Machine-learning estimates, not calculations

crystal  space group  case  theory  result
4H-SiC  P63mc  F on C's site next to O on C's site  surrogate HSE06  binding energy for E_F pinned at the conduction band's bottom 1.72 eV
monoclinic HfO2  P21/c  Cu substituting for Hf next to the O vacancy  estimated HSE06  binding energy of the +1 complex 1.75 eV
wurtzite aluminium nitride  -  defect pair of vanadium at an interstitial site and substitutional S on the N site  ML-HSE  E$_{bind}$ (energy released on pairing) for (S$_{N}$–vanadium$_{i}$)$^{••••}$ from S$_{N}^{•}$ + vanadium$_{i}^{•••}$ -1.57 eV